Estimates for ideal, clean interfaces

## ThGe (100) grown on SrCaSn (001)
surrogate r2SCAN+rVV10 results
remark: this method failed a lab check: work of separation
work of separation: 1.1 J/m²

## NdHg (110) grown on PtSe₂ (0001)
surrogate r2SCAN+rVV10 results
work of separation: 1.5 J/m²

## R-3m KYS2(10-14) on P4/nmm LaCuOSe(100)
surrogate r2SCAN+rVV10 results
work of separation: 1 J/m²

## Pn-3m SiC2N4(100) on Pnma Ca2Si(100)
surrogate r2SCAN+rVV10 results
work of separation: 1.5 J/m²

## Er (10-10) grown on Ru₂B₃ (10-11)
surrogate r2SCAN+rVV10 results
work of separation: 4.3 J/m²

## Dy₂O₂Te (101) grown on RbLaS₂ (0001)
surrogate r2SCAN+rVV10 results
work of separation: 0.4 J/m²

## WC (10-11) grown on SrNbO₃ (100)
surrogate r2SCAN+rVV10 results
work of separation: 2.6 J/m²

## NbTe₄ (110) grown on ZnV₂O₆ (001)
surrogate r2SCAN+rVV10 results
remark: this method failed a lab check: work of separation
work of separation: 0.3 J/m²

## interface between Pd (111) and K-terminated cubic perovskite-structured KMgF₃ (001)
surrogate r2SCAN+rVV10 results
remark: this method failed a lab check: a work of adhesion's change between two substrates
work of separation: 0.4 J/m²

## ZrPtGe (001) grown on Bi₂O₂Te (101)
surrogate r2SCAN+rVV10 results
remark: this method failed a lab check: work of separation
work of separation: 1.6 J/m²

## LaSn₃ (110) grown on Ti₂Se (100)
surrogate r2SCAN+rVV10 results
work of separation: 2.5 J/m²

## Nb₂GaC (0001) grown on Cr₅B₃ (101)
surrogate r2SCAN+rVV10 results
work of separation: 5.6 J/m²

## P63/mmc WS2(0001) on P63/mmc InSe(0001)
surrogate r2SCAN+rVV10 results
work of separation: 0.3 J/m²

## I4/mmm TiAl3(101) on Im-3m Li(111)
surrogate r2SCAN+rVV10 results
work of separation: 2.1 J/m²

## P42/mnm RuO2(100) on P-1 CaGe2O5(010)
surrogate r2SCAN+rVV10 results
remark: this method failed a lab check: work of separation
work of separation: 1.3 J/m²

## hexagonal La (0001) grown on MgB₄ (001)
surrogate r2SCAN+rVV10 results
remark: this method failed a lab check: work of separation
work of separation: 2.8 J/m²

## Au (100) grown on Al₅C₃N (0001)
surrogate r2SCAN+rVV10 results
remark: this method failed a lab check: work of separation
work of separation: 1.6 J/m²

## Tl(0001) on Sn-ended Zr2SnC(0001) (211 MAX structure)
surrogate r2SCAN+rVV10 results
remark: this method has passed no lab check, and failed one on pairs that react
work of separation: 1.4 J/m²

## ScAl₃ (111) grown on PaIr₃ (111)
surrogate r2SCAN+rVV10 results
work of separation: 4.3 J/m²

## La₄Ti₃O₁₂ (0001) grown on MgAl₂O₄ (111)
surrogate r2SCAN+rVV10 results
work of separation: 3 J/m²

## Fe (100) grown on BaZnF₄ (110)
surrogate r2SCAN+rVV10 results
remark: this method failed a lab check: work of separation
work of separation: 1 J/m²

## MgV₂O₆ (001) grown on BAs (110)
surrogate r2SCAN+rVV10 results
work of separation: 1.4 J/m²

## Ti₈Se₃ (001) grown on Li₂S (110)
surrogate r2SCAN+rVV10 results
remark: this method failed a lab check: work of separation
work of separation: 1 J/m²

## Sb₂Te (0001) grown on Ca₂AsI (0001)
surrogate r2SCAN+rVV10 results
remark: this method failed a lab check: work of separation
work of separation: 0.2 J/m²

## Co₂FeAl (111) grown on Na (110)
surrogate r2SCAN+rVV10 results
work of separation: 1.6 J/m²

## P4/mmm NbRu(101) on F-43m AlSb(110)
surrogate r2SCAN+rVV10 results
remark: this method failed a lab check: work of separation
work of separation: 2.4 J/m²

## Cmcm Nb2B3(010) on P-3m1 PtSe2(0001)
surrogate r2SCAN+rVV10 results
work of separation: 2.1 J/m²

## Fd-3m Pd13Te3(100) on Fm-3m CaS(100)
surrogate r2SCAN+rVV10 results
remark: this method failed a lab check: work of separation
work of separation: 1.3 J/m²

## Ti (0001) grown on Ba₂HfS₄ (001)
surrogate r2SCAN+rVV10 results
remark: this method failed a lab check: work of separation
work of separation: 1.6 J/m²

## Pt (111) grown on CsO (010)
surrogate r2SCAN+rVV10 results
remark: this method failed a lab check: work of separation
work of separation: 0.9 J/m²

## TaSe₃ (001) grown on VP (10-10)
surrogate r2SCAN+rVV10 results
work of separation: 0.6 J/m²

## PrN (100) grown on Bi₂TeO₆ (010)
surrogate r2SCAN+rVV10 results
work of separation: 2.2 J/m²